Values estimated by a neural network for possibly hypothetical materials (not simulated directly).

## P3H13Cl2Ni3OPt in No. 2
ML-r2SCAN+rVV10 shifted to the HSE06 gap results
real refractive index (589 nm): 2.1

## KAlTe2 in No. 140
ML-r2SCAN+rVV10 shifted to the HSE06 gap results
real refractive index (589 nm): 2.6

## CdSrCrO4 in P21/m
ML-r2SCAN+U shifted to the HSE06 gap results
real refractive index (589 nm): 2.0

## N19H16O in Cc
ML-r2SCAN+rVV10 shifted to the HSE06 gap results
real refractive index (589 nm): 1.7

## RbLiCeCl6 in No. 163
ML-r2SCAN+rVV10 shifted to the HSE06 gap results
real refractive index (589 nm): 1.8

## C4H2ClN3O2 in No. 33
ML-r2SCAN+rVV10 shifted to the HSE06 gap results
real refractive index (589 nm): 1.9

## NaHoP4O12 in No. 15
ML-r2SCAN shifted to the HSE06 gap results
real refractive index (589 nm): 1.6

## Li3NpSe4 in No. 13
ML-r2SCAN shifted to the HSE06 gap results
real refractive index (589 nm): 2.5

## CaGeTe2 in No. 19
ML-r2SCAN+rVV10 shifted to the HSE06 gap results
real refractive index (589 nm): 4.6

## K2UNp2S6 in No. 12
ML-r2SCAN+rVV10 shifted to the HSE06 gap results
real refractive index (589 nm): 2.6

## CaScF5 in No. 71
ML-r2SCAN shifted to the HSE06 gap results
real refractive index (589 nm): 1.4

## Sr3Mg3Bi3As in No. 12
ML-r2SCAN shifted to the HSE06 gap + spin-orbit coupling results
real refractive index (589 nm): 4.0